# Predictions of a model fitted to DFT for possibly hypothetical materials

ML-r2SCAN run on orthorhombic Gd11YAl20O48 (F222) finished: static permittivity = 14
ML-HSEsol run on orthorhombic BiTe2 (Pnnm) finished: static permittivity = 36
ML-r2SCAN and HSE06 run on triclinic Sr2CaZnSi8Hg3F6 (P-1) finished: static permittivity = 14
ML-r2SCAN run on monoclinic silver tetracyanoaurate(III) (AgAu(CN)4) (P2/c) finished: static permittivity = 4.4